Crystal & Method & Remark & Predicted Tauc gap [eV] \\
\hline
amorphous (SiO2)0.565(P2O5)0.141(CaO)0.259(La2O3)0.035 & ML-r²SCAN with HSE06's shift & a learned potential made the glass; this method failed a lab check & 6.89 \\
amorphous (Ga2O3)0.512(Al2O3)0.14(SrO)0.198(TiO2)0.149 & ML-r²SCAN with HSE06's shift & a learned potential made the glass; this method failed a lab check & 4.18 \\
amorphous Nb2O5–CaO (75.4 mol% Nb2O5, 24.6 mol% CaO) & ML-r²SCAN with HSE06's shift & a learned potential made the glass; this method failed a lab check & 4.24 \\
amorphous Ge55Sb8Se37 (at.%) & ML-r²SCAN with HSE06's shift & a learned potential made the glass; this method failed a lab check & 0.52 \\
amorphous Si46P32Al22 oxide & ML-r²SCAN with HSE06's shift & a learned potential made the glass; this method failed a lab check & 7.40 \\
amorphous In19Sb5Te41Se35 (at.%) & ML-r²SCAN with HSE06's shift & a learned potential made the glass; this method failed a lab check & 0.80 \\
amorphous Si0.86Mg0.14O0.57N0.86 & ML-r²SCAN with HSE06's shift & a learned potential made the glass; this method failed a lab check & 4.99 \\
amorphous Ge44Nb10S46 & ML-r²SCAN with HSE06's shift & a learned potential made the glass; this method failed a lab check & 0.90 \\